Machine-learning estimates, not calculations

ML-HSE06 hybrid DFT gives Se on O's site next to interstitial O in α-quartz SiO2 in P3221 an E_bind (isolated defects minus complex) for Se_{O}^{0} + O_{i}^{-2} ⇌ (Se_{O}-O_{i})^{-2} of 0.88 eV.
surrogate HSE06 hybrid DFT predicts that the Fe–Fe complex (Fe_{i}–Fe_{i}) in diamond cubic Si in Fd-3m has an E_bind (isolated defects minus complex) for Fe_{i}^{0} + Fe_{i}^{0} ⇌ (Fe_{i}-Fe_{i})^{0} of 0.35 eV.
surrogate HSE06 hybrid DFT predicts that the As–H complex (As_{N}–H_{i}) in wurtzite AlN has an E_bind (isolated defects minus complex) for Fermi level in the middle of the gap of 0.55 eV.
estimated HSE06 hybrid DFT predicts that the S–vacancy complex (S_{O}–V_{O}) in sinoite (Si2N2O) has an E_bind (isolated defects minus complex) for Fermi level at the conduction band minimum of 0.34 eV.
ML-estimated HSE06 hybrid DFT gives the As–B complex (As_{Si}–B_{Si}) in 3C-SiC an E_bind (isolated defects minus complex) for As_{Si}^{+1} + B_{Si}^{-1} ⇌ (As_{Si}-B_{Si})^{0} of 0.53 eV.
estimated HSE06 hybrid DFT gives the Ga–P complex (Ga_{O}–P_{O}) in periclase (MgO) an E_bind (isolated defects minus complex) for neutral pair from neutral constituents of 2.52 eV.
estimated HSE06 hybrid DFT gives the Be–Sb complex (Be_{Ga}–Sb_{Ga}) in wurtzite GaN an E_bind (isolated defects minus complex) for Be_{Ga}^{-1} + Sb_{Ga}^{+2} ⇌ (Be_{Ga}-Sb_{Ga})^{+1} of 1 eV.
ML-HSE06 hybrid DFT gives the Be–Ca complex (Be_{Zn}–Ca_{Zn}) in wurtzite ZnO an E_bind (isolated defects minus complex) for Be_{Zn}^{+1} + Ca_{Zn}^{0} ⇌ (Be_{Zn}-Ca_{Zn})^{+1} of 0.32 eV.